Predictions of a model fitted to DFT for materials that may not exist:

* trigonal CsLi₂AcSb₂ in P3̄m1: ML-r²SCAN+rVV10 mh* along c 0.94 m_e
* orthorhombic Cr₂GeWO₈ in Cmmm: ML-r²SCAN+U mh* along c 4.5 m_e
* trigonal RbK₃Na₂As₂ in P3m1: ML-r²SCAN+rVV10 mh* along c 5.9 m_e
* Bi3MgAlTe7 in C2: ML-r²SCAN+rVV10 mh* along c 0.69 m_e
* rhombohedral In₇Se₁₀ in R32: ML-r²SCAN+rVV10 mh* along c 3.9 m_e
* rhombohedral Mg₂LaSbO₆ in R3̄: ML-r2SCAN mh* along c 3.4 m_e
* tetragonal La₂AgCuO₂Te₂ in P4̄m2: ML-r2SCAN mh* along c 1.96 m_e
* MgGa4S7 in Pmn21: ML-r2SCAN mh* along c 3.5 m_e
* tetragonal Cu[B(OH)₄]Br in P4/n: ML-r2SCAN mh* along c 3.0 m_e
* tetragonal BaUP₂S₈ in P4₂/mbc: ML-r²SCAN+rVV10 mh* along c 7.4 m_e
* TmOBr in P4/nmm: ML-r²SCAN+rVV10 mh* along c 2.02 m_e
* Ga4RuH6 in C2: ML-r2SCAN mh* along c 0.74 m_e
* rhombohedral Cs₂Sn(AsO₃)₂ in R3̄m: ML-r2SCAN mh* along c 11.9 m_e
* monoclinic SrSc₂SiO₆ in P2₁/c: ML-r2SCAN mh* along c 3.3 m_e
* trigonal K₃ScV₂O₈ in P3̄m1: ML-r2SCAN mh* along c 3.9 m_e
* trigonal SrInSiH in P3m1: ML-r²SCAN+rVV10 mh* along c 0.68 m_e
* SiS in R3m: ML-r²SCAN+rVV10 mh* along c 0.68 m_e
* trigonal Rb₂SeF₆ in P31c: ML-r2SCAN mh* along c 11.7 m_e
* KGdSe2 in R-3m: ML-r²SCAN+rVV10 mh* along c 3.8 m_e
* hexagonal PbGe₂Te₃ in P6mm: ML-r²SCAN+rVV10 mh* along c 0.249 m_e
* hexagonal yttrium selenite (Y₂(SeO₃)₃) in P6₃/m: ML-r2SCAN mh* along c 5.5 m_e
* orthorhombic CdSiSe₃ in Pnma: ML-r²SCAN+rVV10 mh* along c 3.2 m_e
* orthorhombic CdGd₂O₄ in Cmcm: ML-r2SCAN mh* along c 1.89 m_e
* TeMoO6 in Amm2: ML-r2SCAN mh* along c 2.34 m_e
* orthorhombic LiAgUSe₃ in Cmcm: ML-r²SCAN+rVV10 mh* along c 2.57 m_e
* Ca3YAuSe2S3 in C2221: ML-r²SCAN+rVV10 mh* along c 1.02 m_e
* orthorhombic CaRh₃F₉ in C222₁: ML-r2SCAN mh* along c 10.2 m_e
* orthorhombic Ba₂FeO₃ in Pnma: ML-r²SCAN+rVV10 mh* along c 9.8 m_e
* tetragonal Sr₁₃Sn₈Si₆As₂₂ in I4̄2m: ML-r²SCAN+rVV10 mh* along c 1.68 m_e
* AgTaN2 in R-3m: ML-r2SCAN mh* along c 0.67 m_e
* orthorhombic CdBeS₂ in Pmc2₁: ML-r2SCAN mh* along c 1.52 m_e
* trigonal Li₃NaBe₂F₈ in P3̄m1: ML-r2SCAN mh* along c 9.7 m_e